Estimates for ideal, clean interfaces

According to ML-predicted r2SCAN+rVV10, ilmenite-type CaSnO3 (01-12) with a Be2C (111) overlayer has an interface separation energy of 1.6 J/m2.
According to ML-predicted r2SCAN+rVV10, NdHg (111) with a Pd3Sn (111) overlayer has an interface separation energy of 2.7 J/m2.